Estimated by a model fitted to DFT

{"formula": "Fm-3m ZrB12(100) on Fm-3m InTe(111)", "xc": "ML-predicted r2SCAN+rVV10", "work of separation [J/m²]": 1.52}
{"formula": "MoSi2(001) grown on MgB2(0001)", "xc": "ML-predicted r2SCAN+rVV10", "work of separation [J/m²]": 3.62}
{"formula": "In(101) grown on ScPtSb(110)", "xc": "ML-predicted r2SCAN+rVV10", "remark": "this method failed a lab check: work of separation", "work of separation [J/m²]": 1.42}
{"formula": "LiRhO2(0001) grown on Cs2Se3(110)", "xc": "ML-predicted r2SCAN+rVV10", "work of separation [J/m²]": 0.54}